Machine-learning estimates, not calculations

At the estimated r2SCAN+rVV10 level, Fm-3m AgCl(100) on P4/nmm AgLaOS(001) shows a work of separation of 1.07 J/m².